FrLiCdTe2 [I-4m2] by ML-HSE06 => clamped-ion dielectric permittivity ε(∞) 5.40
BaLa2Te4 [Pnma] by ML-r²SCAN and r²SCAN+rVV10 => clamped-ion dielectric permittivity ε(∞) 7.46
LiIn2O2 [Pnma] by ML-HSE06 => clamped-ion dielectric permittivity ε(∞) 6.54
Ca3ZnS4 [Cmmm] by ML-HSE06 => clamped-ion dielectric permittivity ε(∞) 5.06
RbPO2 [Pbcm] by ML-HSE06 => clamped-ion dielectric permittivity ε(∞) 2.50
Ag2HgGeSeS3 [Pc] by ML-r2SCAN => electronic contribution to the dielectric constant from r2SCAN 7.83
CrPO4 [F-43m] by ML-r2SCAN => clamped-ion dielectric permittivity ε(∞) 2.61
NaCa3RuO6 [R-3c] by ML-r²SCAN and HSE06 => clamped-ion dielectric permittivity ε(∞) 4.29
KSmP2O6 [P21] by ML-HSE06 => clamped-ion dielectric permittivity ε(∞) 2.72
Mg2ZnAs2 [P3m1] by ML-HSE06 => clamped-ion dielectric permittivity ε(∞) 10.6
LuZrO3F [I-4c2] by ML-HSE06 => clamped-ion dielectric permittivity ε(∞) 3.75
CdGa2Te3Se [P1] by ML-HSE06 => clamped-ion dielectric permittivity ε(∞) 7.83
CeAgSe2 [C2/c] by ML-HSE06 => clamped-ion dielectric permittivity ε(∞) 7.06
Tl2CdH16C16O8 [Pbcn] by ML-r2SCAN => clamped-ion dielectric permittivity ε(∞) 2.92
YTmO3 [Ibca] by ML-r2SCAN => clamped-ion dielectric permittivity ε(∞) 3.74
TiVInTe2O9 [Cmcm] by ML-HSE06 => clamped-ion dielectric permittivity ε(∞) 4.73
CoCl2·2H2O [C2/m] by ML-r²SCAN+U+rVV10 and PBEsol+U => clamped-ion dielectric permittivity ε(∞) 3.17
BiFe(BO3)2 [R-3] by ML-HSE06 => clamped-ion dielectric permittivity ε(∞) 4.46
Sr2GdMg2GaO7 [Ima2] by ML-r²SCAN and HSE06 => clamped-ion dielectric permittivity ε(∞) 3.43
Hf4Nb2O13 [Ima2] by ML-r2SCAN => clamped-ion dielectric permittivity ε(∞) 5.17
AgIn5Hf2(AlO3)8 [P-1] by ML-r2SCAN => electronic contribution to the dielectric constant from r2SCAN 3.71
CuFeO2 [P42/mmc] by ML-r²SCAN+U and HSE06 => clamped-ion dielectric permittivity ε(∞) 5.24
Pb2Cu(OH)4Cl2 [Pnma] by ML-HSE06 => clamped-ion dielectric permittivity ε(∞) 3.67
MnS3O9 [Cc] by ML-HSE06 => clamped-ion dielectric permittivity ε(∞) 2.47
Nd3Si2S8Cl [C2/c] by ML-HSE06 => clamped-ion dielectric permittivity ε(∞) 5.41
NaAlSe2 [Cc] by ML-r²SCAN and r²SCAN+rVV10 => clamped-ion dielectric permittivity ε(∞) 4.40
BiTiNbO6 [Pbcn] by ML-HSE06 => clamped-ion dielectric permittivity ε(∞) 5.48
Ba4OBr6 [P63mc] by ML-r2SCAN => clamped-ion dielectric permittivity ε(∞) 3.29
hilgardite-type Ca2B5O9Br by ML-r2SCAN => electronic contribution to the dielectric constant from r2SCAN 2.86
SrRhTeO6 [P312] by ML-r²SCAN and HSE06 => clamped-ion dielectric permittivity ε(∞) 4.07
Cd2LuNbO6 [P-3m1] by ML-PBE0 => clamped-ion dielectric permittivity ε(∞) 4.41
(VO)2As2O7 [Pbcn] by ML-r²SCAN+U and HSE06 => clamped-ion dielectric permittivity ε(∞) 3.71